Machine-learning estimates for real and hypothetical materials.

Ag2GeS3 (space group Cc), interstitial Ag by ML-DFT-HSE06 (remark: further charges may be stable) -> (0/1-) acceptor level above the valence band 1.6 eV
AlZn28In7Ga22RePt14 (space group Amm2) by ML-DFT-r2SCAN -> shear modulus 44 GPa
monoclinic HgAg2SiTe2Se2 (space group C2), selenium vacancy (VSe) by ML-DD-RSH-CAM (remark: further charges may be stable) -> (0/1-) acceptor level above the valence band 0.9 eV
fcc gold, isolated Ti solute atom by ML-DFT-r2SCAN -> dissolution energy from the elemental solute -1.2 eV
Zn0.9375Cd0.0625S0.1875Se0.8125–GaAs0.8125P0.1875 heterointerface (substrate: GaAs(001)) by ML-HSE06+SOC (remark: this method failed a lab check) -> conduction band offset ΔE_c (positive if lower in Zn0.9375Cd0.0625S0.1875Se0.8125) 0.0 eV
CuSe2/c-BN(110) interface by ML-r2SCAN with HSE06 band edges (remark: this method failed a lab check) -> n-type SBH 3.0 eV
monolayer WSe2 on NiTe2 by ML-r2SCAN+rVV10 -> energy per unit area to separate the interface into unrelaxed slabs 0.3 J/m^2
ZrCo2/AlN(000-1) interface by ML-r2SCAN with HSE06 band edges (remark: this method failed a lab check) -> n-type SBH 1.9 eV
monoclinic Zn2RbSb2 (space group C2/m) by ML-r2SCAN+rVV10 -> estimated energy gap 0.0 eV
Mg4Pd7Pt (space group P-1) by ML-DFT-r2SCAN -> plasma energy 4.3 eV
amorphous Al68Ti32 oxide by ML-DFT-r2SCAN (remark: a learned potential made the glass) -> static relative permittivity 14
β-gallia-type Ga2O3(010)/Cu3Au(111) interface by ML-r2SCAN+rVV10 with HSE06 band edges -> n-type SBH 1.4 eV
monoclinic Rh14W3Mg11(001) surface (space group C2) by ML-DFT-r2SCAN -> WF 4.0 eV
TaSi2(11−21)/Pd(001) interface by ML-r2SCAN+rVV10 (remark: this method failed a lab check) -> work of separation (WoS) 4.7 J/m^2
non-crystalline Co0.59Zr0.26Hf0.15 by ML-DFT-r2SCAN (remark: a learned potential made the glass) -> density ρ 9.3 g/cm3
monoclinic Fe9Co3Mg2 (space group C2/c) by ML-DFT-r2SCAN -> plasma energy 4.4 eV
tetragonal Bi2Zn3TiSb4O18 (space group P4/mmm) by ML-DFT-r2SCAN -> static ε_r 31
VPd2/Ge(110) interface by ML-DFT-r2SCAN -> interface energy -0.1 J/m^2
AlBOxNy glass (Al:B = 75:25, O:N = 80:20) by ML-DFT-r2SCAN (remark: a learned potential made the glass) -> static relative permittivity 8
Zr2NbGa2 (space group P4/mbm), (310) surface by ML-DFT-r2SCAN -> γ_surf 2.0 J/m^2
monoclinic O2P2Te6 (space group P2_1/c) by ML-DFT-r2SCAN -> shear modulus 7 GPa
YRh gate on HfSiO4 by ML-DFT-r2SCAN (remark: a learned potential made the glass; this method failed a lab check) -> effective gate work function φ_m,eff 3.8 eV
Al0.625Ga0.375N–In0.375Ga0.625N heterointerface (substrate: GaN(10−10)) by ML-HSE06+SOC (remark: this method failed a lab check) -> conduction band offset ΔE_c (positive if lower in Al0.625Ga0.375N) -1.4 eV
TaNi2/AlAs(001) interface by ML-r2SCAN with HSE06 band edges (remark: this method failed a lab check) -> n-type SBH 0.9 eV
tetragonal Al5Cu3La2 (space group P4mm) by ML-DFT-r2SCAN -> E_f -0.5 eV/atom
triclinic GdLa17O24Cl6 (space group P1) by ML-DFT-HSE06 -> ε_∞ 3.6
Ba7Sr7Ti4CuAgO4 (space group P-62m) by ML-r2SCAN+rVV10 -> bulk modulus B 26 GPa
monoclinic Mn2ScHf9Te6 (space group Cm) by ML-DFT-r2SCAN -> plasma energy 1.9 eV
orthorhombic Sc3BO6 (space group Pnma), scandium diffusion via vacancies, ion charge: 2, path: the easiest by ML-r2SCAN on a learned potential's paths -> barrier height for migration 2.1 eV
monoclinic yttrium tantalate (YTaO4) (space group P2/c), neutral oxygen vacancy (VO), O-rich regime by ML-DFT-r2SCAN -> defect formation enthalpy ΔH_f 6.3 eV
Ni0.82P0.04N0.14 glass by ML-DFT-r2SCAN (remark: a learned potential made the glass; the modulus is about 15% above a fully relaxed glass's) -> tensile modulus 120 GPa
monoclinic CoCdLiF6 (space group C2/c) by ML-r2SCAN+U -> hole effective mass 8 m_0